Calculated results with some random noise added

## wurtzite GaN, nearest-neighbour configuration of Sn occupying one Ga site and the N interstitial
approximate HSE06 results
transition level above valence band (+1/0): 2.15 eV

## w-AlN, nearest-neighbor pair of a Sc_Al substitution and Mg in place of one Al atom
approximate HSE06 results
neutral binding energy: -0.04 eV

## β-Ga2O3, N at a site normally held by O in the first coordination shell of a vacant O site
approximate HSE06 results
+3/+2 level relative to the VBM: 1.35 eV

## monoclinic HfO2 (P21/c), 1NN complex of Y substituting for Hf with Sr on the Hf sublattice
approximate HSE06 results
remark: the host may rearrange around Sr_Hf–Y_Hf(0); the host may rearrange around Sr_Hf(+1)
pair binding energy (Sr_Hf(+1) + Y_Hf(-1) → Sr_Hf–Y_Hf(0)): 0.45 eV

## cubic CaF2, nearest-neighbour pair of the Na-on-Ca substitution and an interstitial F atom
approximate HSE06 results
pair binding energy at total charge 0: 0.6 eV

## TiO2 (I41/amd), -1 state of the interstitial Cl atom, anatase
approximate r2SCAN results
hopping barrier for long-range diffusion (within the (0 0 1) plane): 0.5 eV

## α-Al2O3, C on O's site next to Zr on Al's site
approximate HSE06 results
energy released by the reaction C_O(+1) + Zr_Al(+1) → C_O–Zr_Al(+2): -0.04 eV

## HfZrO4 (Pc), complex of Y replacing a Hf atom and an Y_Zr substitution, an ordered alloy
approximate HSE06 results
remark: the host may rearrange around Y_Hf–Y_Zr(+1)
distance of the +1/0 level below the conduction band: 5.48 eV

## monoclinic ZrO2, Sr on the Zr site beside a Sr_Zr substitution
approximate HSE06 results
remark: the host may rearrange around Sr_Zr–Sr_Zr(0); the host may rearrange around Sr_Zr(0)
binding energy (positive if they attract) (between neutral defects): 1.58 eV

## tetragonal rutile SnO2, first-neighbour pair formed by a single Zn atom replacing Sn and a single Zn atom replacing Sn
approximate HSE06 results
remark: the host may rearrange around Zn_Sn–Zn_Sn(0); the host may rearrange around Zn_Sn–Zn_Sn(-1)
transition level above valence band (0/-1): 1.65 eV

## zinc-blende SiGe (F-43m), substitutional boron on the silicon sublattice paired with antimony in place of one silicon atom, an ordered alloy
approximate HSE06 results
remark: B_Si(-1) can rearrange into a lower defect
pair binding energy (B_Si(-1) + Sb_Si(+1) → B_Si–Sb_Si(0)): 0.23 eV

## 4H-carborundum, C on the Si site paired with vanadium incorporated on the Si sublattice
approximate HSE06 hybrid DFT results
pairing energy for ($\mathrm{C_{Si}}$-$\mathrm{vanadium_{Si}}$) (q = +1) formed from $\mathrm{C_{Si}}$ (q = 0) + $\mathrm{vanadium_{Si}}$ (q = +1) (isolated defects minus complex): -0.03 eV